{"formula": "Bi4Sb", "sg": "C2/m", "case": "(111) surface", "xc": "ML-r2SCAN", "work function [eV]": 4.06}